At the ML-r2SCAN meta-GGA level, Ca2Al4In2Ni3Au (Cmmm) shows an elastic modulus c12 of 52 GPa.